Predictions of a model fitted to DFT for known or invented materials (not first-principles results).

Calculations on Hf$_{20}$Ge$_3$PS$_{12}$O$_4$ in I$\bar{4}$2m, no. 121 with ML-DFT-r2SCAN yield a net magnetic moment μ of 0.000 μB per atom. Calculations on the (001) BaFeCoGe$_2$ surface in I$\bar{4}$m2, no. 119 with ML-DFT-r2SCAN yield a direction-averaged surface stress (tensile positive) of 0.64 N/m. With ML-r2SCAN+rVV10, we obtain for Ge$_{13}$H$_{13}$CuKSe$_2$O$_3$S in P$\bar{1}$, no. 2 an E(VB) − E(VB−1) in the spin channel of the valence-band maximum of 0.159 eV. With ML-DFT-r2SCAN, we obtain for Gd$_4$GaNi$_4$Ge$_7$W$_{16}$ in P$\bar{6}$m2, no. 187 a density of 13.5 g/cm3. With ML-HSE06+SOC, we obtain for the interface of GaAsSb (Sb content 93.75%) with CdS on InP(001) a predicted band gap E$_g$ of GaAs$_{0.0625}$Sb$_{0.9375}$ of 0.68 eV. Calculations on MgPd4Ga3 in R3 with ML-DFT-r2SCAN yield a mean acoustic wave velocity of 2.37 km s⁻¹. With ML-DFT-HSE06, we obtain for K$_3$HfNbSi$_3$O$_{12}$ in Cc, no. 9 a predicted E$_g$ (direct) of 5.11 eV. Calculations on CaLa$_3$Ru$_2$Rh in P2$_1$, no. 4 with ML-DFT-r2SCAN yield a d(log moment)/d(log volume) of 2.50.